Machine-learning estimates, not calculations

baddeleyite-type HfO2, nearest-neighbor pair of W at a Hf site and O replacing a Hf atom / ML-HSE06 (remark: shallow levels aren't counted) / -4/-5 thermodynamic level (from VBM): 5.58 eV
3C-SiC (F-43m), Pt_Si-Se_C pair / ML-predicted HSE06 / neutral complex dissociation energy: 3.8 eV
Al2O3 (R-3c), interstitial As in the +1 charge state, corundum / ML-estimated r2SCAN / kinetic barrier to long-range diffusion: 2.02 eV
α-quartz SiO2, I substituting for O paired with the Nb-on-Si substitution at nearest-neighbour distance / ML-predicted HSE06 / binding energy (positive if they attract) (I_O(0) + Nb_Si(-1) + e⁻ → I_O–Nb_Si(-2)): 1.62 eV
monoclinic ZrO2, As atom occupying a Zr site next to In substituting for Zr / ML-HSE06 / fixed-charge binding energy for As_Zr(+1) + In_Zr(0) → As_Zr–In_Zr(+1): 0.36 eV
wurtzite AlN, Zn_Al substitutional defect and Y on the Al sublattice side by side / ML-HSE06 / binding energy for E_F pinned at the conduction band's bottom: 0.05 eV